Learned estimates of DFT results for real and hypothetical materials (not first-principles results)

At the ML-r2SCAN+rVV10 with HSE06 band edges level, a vacancy on the Mg sublattice in cubic ordered Mg0.125Cd0.875Te (space group #216) (in the growth that favours it most) (remark: further charges may be stable) shows a defect formation enthalpy with the Fermi energy at midgap of 1.20 eV. According to ML-r2SCAN+rVV10, a (010) slab of monoclinic Mg7Zn8AlOF31 (space group #8) (from the bulk band edges) has an E_vac − E_VBM of 7.50 eV. According to ML-r2SCAN+D3, amorphous Ta15Sb9Se76 (remark: a learned potential made the glass) has a predicted band gap excluding tail states of 1.38 eV. At the ML-r2SCAN+rVV10 level, tetragonal Zn2GaSbN4 (space group #119) shows a formation energy from the elements of -0.15 eV per atom. According to ML-r2SCAN, RhO2/diamond(100) has an interface energy E_int of 2.19 J m⁻². According to ML-r2SCAN with HSE06 band edges, a vacancy on the Ag sublattice in hexagonal NaAgZn4Sc2O8 (space group #194) (in the growth that favours it most) (remark: further charges may be stable) has a defect formation enthalpy with the Fermi energy at midgap of 0.56 eV. At the ML-r2SCAN+U level, C4H6K2MoO11 (space group P21) shows a B_0 of 22.7 GPa. According to ML-r2SCAN+rVV10, a Nb3Se4(10-10)/SrTiO3(100) stack (remark: this method failed a lab check) has an interfacial work of separation of 1.41 J m⁻². At the ML-HSE06 level, RuSiO6 (space group P-1) shows a formation energy from the elements of -1.32 eV per atom. According to ML-r2SCAN, Ta4Ti2Nb2Mo (space group I4/mmm) has a B_0 of 173 GPa. According to ML-r2SCAN, a single zinc impurity atom in body-centered cubic molybdenum has a solution energy relative to the elemental solute of 0.47 eV. According to ML-r2SCAN+rVV10, amorphous Se0.73P0.18Sn0.09 (remark: a learned potential made the glass) has a mass density (ρ) of 4.17 g/cm3. According to ML-r2SCAN, the (11-22) surface of NiCo2F6 (space group P-31m) has a surface energy γ of 0.72 J m⁻². According to ML-r2SCAN, Li3OCl (space group Pm-3m) has an effective mass of electrons of 0.53 m_0. According to ML-r2SCAN+rVV10, an Al2TiO5(010)/CoPt(101) stack (remark: this method failed a lab check) has an interfacial work of separation of 1.47 J m⁻². According to ML-r2SCAN, tetragonal U2PtCu3Ge4 (space group #115) has a B_0 of 118 GPa. According to ML-r2SCAN+rVV10, a neutral Te vacancy in ScTl5Hg2Ge2Te8S2 (space group P1) (Te-rich) has an E_f of 0.98 eV. At the ML-r2SCAN+rVV10 level, a Na2O(110)/cubic SrZrO3(100) stack (remark: this method failed a lab check) shows an interfacial work of separation of 1.77 J m⁻². According to ML-r2SCAN+rVV10, AgMg(110) on VSi2(11−21) (C40 structure) (remark: this method failed a lab check) has an interfacial work of separation of 2.02 J m⁻². At the ML-r2SCAN level, amorphous Sb61Y32Ta7 oxynitride with 27% N (remark: a learned potential made the glass) shows a per-atom formation energy of -1.93 eV per atom. According to ML-r2SCAN, the (010) surface of C16H21BrO (space group P21) (from the bulk band edges) has an E_vac − E_VBM of 5.32 eV. According to ML-r2SCAN, tetragonal Mg4In (space group #87) has a predicted energy gap of 0.00 eV. According to ML-r2SCAN, rhombohedral Mg5C (space group #166) (remark: without LO-TO splitting) has an ω_max(Γ) of 492 cm-1. At the ML-r2SCAN+rVV10 level, monoclinic CaLaZrB3N6 (space group #15) shows a predicted energy gap of 2.38 eV. According to ML-r2SCAN, tetragonal MgPd2In3 (space group #115) has an unscreened plasma frequency of 6.61 eV. According to ML-r2SCAN+rVV10, amorphous Si43Mo35Sc22 oxynitride with 12% N (remark: a learned potential made the glass) has a mass density (ρ) of 3.77 g/cm3. At the ML-HSE06 level, tetragonal Na3Co6Si3Ni9Mo2 (space group #129) shows a predicted energy gap of 0.00 eV. According to ML-r2SCAN, a (0001) slab of rhombohedral Mg6Bi3Sb (space group #148) has an E_vac − E_VBM of 4.41 eV. At the ML-r2SCAN+rVV10 level, triclinic Hg2H2Se2Br2Cl (space group #1) shows an effective mass of holes of 2.02 m_0. According to ML-r2SCAN with HSE06's shift, amorphous Co83B17 oxide (remark: a learned potential made the glass; this method failed a lab check) has a predicted Tauc gap of 3.74 eV. At the ML-r2SCAN level, K2ThSeO6 (space group Fm-3m) (at 300 K) shows a k_L (no isotope scattering) of 7.7 W/(m·K). According to ML-r2SCAN, a single tungsten impurity atom in face-centered cubic palladium has a solution energy relative to the elemental solute of -0.84 eV.